# Surrogate-model predictions for possibly hypothetical materials (not simulated directly)

| Compound | Theory | VBO (LaCuO2 − GaAs) [eV] |
|---|---|---|
| rhombohedral LaCuO2(01-12) on a cubic GaAs(111)B substrate | ML-r2SCAN+rVV10 with HSE06 band edges | -1.8 |